Ca2 Cu1 Hf1 Pr2 Th2 (space group I4/mmm) | ML-r²SCAN (remark: 4f levels left out) | estimated E$_g$ 0.00 eV
Bi2 Ca1 Te4 (space group R-3m) | ML-r²SCAN | estimated E$_g$ 1.15 eV
Ga1 In4 Pr6 Te4 (space group R3m) | ML-r2SCAN+rVV10 (remark: 4f levels left out) | estimated E$_g$ 0.00 eV
In1 Rh2 Zn1 (space group Pmmn) | ML-r²SCAN | estimated E$_g$ 0.00 eV
Ag2 Br8 Os1 Rb1 (space group P-1) | ML-r2SCAN+rVV10 | estimated E$_g$ 0.00 eV
Be2 Cr1 H6 La1 Na1 Os1 (space group P2) | ML-r²SCAN | estimated E$_g$ 0.47 eV
Cu2 H1 O2 Zn1 (space group P2$_1$/m) | ML-r2SCAN+U | estimated E$_g$ 1.01 eV
Ni5 Si3 Sr1 (space group Cmcm) | ML-r²SCAN | estimated E$_g$ 0.00 eV